Crystal, Space group, Method, Remark, ω_max(Γ) [cm^-1]
Cu2CdSnTeSe3, Cm, ML-r2SCAN+rVV10, without LO-TO splitting, 223
Li2BaAl4Si4O16, Iba2, ML-r2SCAN, without LO-TO splitting, 1136